Machine-learning estimates, not calculations

| Crystal | Functional | Remark | Work of separation [J/m²] |
|---|---|---|---|
| Fd-3m NdPt2(100) on I-4 ZnGa2Se4(100) | surrogate r²SCAN+rVV10 | this method failed a lab check: work of separation | 1.84 |
| Im-3m Mo(111) on P63mc MoN(11-20) | surrogate r²SCAN+rVV10 | - | 4.25 |
| Ti$_{3}$Al(0001) with a monoclinic MoO$_{2}$(100) overlayer | surrogate r²SCAN+rVV10 | - | 3.84 |
| Ho$_{2}$O$_{2}$Se(01$\bar{1}$1) with an YPd$_{3}$(100) overlayer | surrogate r²SCAN+rVV10 | this method failed a lab check: work of separation | 1.71 |
| AgAlTe$_{2}$(110) with a Ta(110) overlayer | surrogate r²SCAN+rVV10 | this method failed a lab check: work of separation | 2.19 |
| YScO$_{3}$(110) with a TiO$_{2}$(101) [P4$_{2}$/mnm] overlayer | surrogate r²SCAN+rVV10 | - | 1.91 |
| CaCN$_{2}$(11$\bar{2}$0) with a NiSi(011) overlayer | surrogate r²SCAN+rVV10 | this method failed a lab check: work of separation | 1.1 |
| Zn$_{3}$Mo$_{2}$O$_{9}$(001) with an Ir(110) overlayer | surrogate r²SCAN+rVV10 | this method failed a lab check: work of separation | 1.63 |
| hexagonal ZnS(0001)B with a hexagonal Co(0001) overlayer | surrogate r²SCAN+rVV10 | this method failed a lab check: work of separation | 2.1 |
| Zr$_{5}$Si$_{3}$(0001) with a Rh(110) overlayer | surrogate r²SCAN+rVV10 | - | 5.63 |
| Pbcn Rh2O3(100) on Fm-3m Rb2S(110) | surrogate r²SCAN+rVV10 | - | 0.89 |
| NiAl(110) bonded to Ti-terminated PbTiO$_{3}$(100) | surrogate r²SCAN+rVV10 | this method failed a lab check: a work of adhesion's change between two substrates | 1.61 |
| CuInSe$_{2}$(110) with a LaSF(001) overlayer | surrogate r²SCAN+rVV10 | - | 0.64 |
| Y$_{2}$BiO$_{2}$(101) with a Ni$_{3}$P(110) overlayer | surrogate r²SCAN+rVV10 | - | 1.36 |
| Im-3m W(110) on P-6m2 NbN(10-11) | surrogate r²SCAN+rVV10 | - | 4.31 |
| InGaO$_{3}$(0001) with a KYS$_{2}$(0001) overlayer | surrogate r²SCAN+rVV10 | - | 0.78 |
| Y(0001) bonded to MgTiO$_{3}$(0001) | surrogate r²SCAN+rVV10 | this method failed a lab check: a work of adhesion's change between two substrates | 2.31 |
| FeSn(0001) with a CoSn(0001) overlayer | surrogate r²SCAN+rVV10 | - | 4.13 |
| Bi(01$\bar{1}$2) with a RhTe(10$\bar{1}$0) overlayer | surrogate r²SCAN+rVV10 | - | 0.41 |
| CuInTe$_{2}$(103) with a Zn(10$\bar{1}$0) overlayer | surrogate r²SCAN+rVV10 | this method failed a lab check: work of separation | 0.87 |
| Pm-3m FeNi3(100) on P4132 Mo3Al2C(100) | surrogate r²SCAN+rVV10 | - | 4.74 |
| P-3m1 Zr5Te6(11-20) on Ama2 Sr2GeSe4(010) | surrogate r²SCAN+rVV10 | this method failed a lab check: work of separation | 0.68 |
| Ce(001) on BeO(10−10) (wurtzite structure) | surrogate r²SCAN+rVV10 | this method failed a lab check: a work of adhesion's change between two substrates | 0.89 |
| MoP(10$\bar{1}$0) with a Nb$_{3}$Au(100) overlayer | surrogate r²SCAN+rVV10 | - | 3.62 |
| CuRhO$_{2}$(01$\bar{1}$2) with a Na(110) overlayer | surrogate r²SCAN+rVV10 | this method failed a lab check: work of separation | 1.35 |
| I4/mmm NbPd3(001) on Cmcm Pd3Te2(021) | surrogate r²SCAN+rVV10 | - | 3.53 |
| I4/mmm Ba2SnO4(001) on P63mc CdSe(10-10) | surrogate r²SCAN+rVV10 | - | 0.59 |
| CuPN$_{2}$(110) with a TiAl(110) overlayer | surrogate r²SCAN+rVV10 | this method failed a lab check: work of separation | 3 |
| CaZrO$_{3}$(010) with an YP(100) overlayer | surrogate r²SCAN+rVV10 | this method failed a lab check: work of separation | 1.91 |
| cubic BN(111)A with a CuS(0001) overlayer | surrogate r²SCAN+rVV10 | this method failed a lab check: work of separation | 1.19 |
| HfSe$_{3}$(001) with a Cu$_{3}$Au(100) overlayer | surrogate r²SCAN+rVV10 | this method failed a lab check: work of separation | 1.43 |
| InSb(110) with a Nb(110) overlayer | surrogate r²SCAN+rVV10 | this method failed a lab check: work of separation | 2.24 |